Machine-learning estimates, not calculations

Q: What does ML-estimated HSE06 give for the nearest-neighbour pair of the B-on-Hf substitution and Ta on the Hf sublattice in ferroelectric orthorhombic HfO2 (remark: shallow levels aren't counted)?
A: The transition level above valence band (-6/-8) is 6.03 eV.